Calculated results with some random noise added

wurtzite GaN, first-neighbour pair formed by the Sc-on-Ga substitution and interstitial F by approximate HSE06 (remark: Sc_Ga–F_i can rearrange into a lower defect; F_i can rearrange into a lower defect) -> binding energy (positive if they attract) (between neutral defects) 0.48 eV
InGaZnO4 (space group P2/m), V_Zn defect with the Zn monovacancy as its nearest neighbour, an ordered alloy by approximate HSE06 (remark: v_Zn–v_Zn(0) can rearrange into a lower defect; v_Zn–v_Zn can rearrange into a lower defect) -> (0/-1) level measured from the valence band maximum 1.98 eV
InGaAs2, Ge(i) in charge state +2, ordered zinc-blende by approximate r2SCAN -> diffusion barrier (within the (0 0 1) plane) 1.55 eV
HfSiO4 (space group I41/amd), P_Si-Y_Hf pair by approximate HSE06 -> binding energy (positive if they attract) (P_Si(-1) + Y_Hf(-1) → P_Si–Y_Hf(-2)) 0.09 eV
4H-SiC (space group P63mc), P substituting for Si with the P_Si substitutional defect as its nearest neighbour by approximate HSE06 -> energy of the +2/+1 transition above the valence band top 2.43 eV
cubic BN, As interstitial [-1] by approximate r2SCAN -> long-range migration barrier (in all three dimensions) 6.41 eV
bixbyite Y2O3, first-neighbour pair formed by the Zr-on-Y substitution and Al on the Y sublattice by approximate HSE06 -> equilibrium binding energy at the host's own trapped hole's level -0.65 eV
rhombohedral LaAlO3, N on O's site next to N on O's site by approximate HSE06 -> charge-conserving binding energy for N_O(0) + N_O(+3) → N_O–N_O(+3) 3.64 eV
Al2O3, Ni(i)^0, θ-phase by approximate r2SCAN -> migration barrier (along [0 1 0]) 0.43 eV
zinc-blende GaAs (space group F-43m), complex of the S_As substitutional defect and substitutional S on the As site at nearest-neighbour separation by approximate HSE06 (remark: the host may rearrange around S_As–S_As(0)) -> binding energy (positive if they attract) (between neutral defects) 0.13 eV
monoclinic ZrO2, Ga_Zr-Sr_Zr complex by approximate HSE06 (remark: the host may rearrange around Ga_Zr–Sr_Zr(0); the host may rearrange around Ga_Zr–Sr_Zr(-1)) -> position of the 0/-1 level above the VBM 0.5 eV
β-Ga2O3, one Li atom in an interstitial position and a single Li atom replacing Ga side by side by approximate HSE06 -> complex binding energy, Li_Ga(-2) + Li_i(+1) → Li_Ga–Li_i(-1) 1.36 eV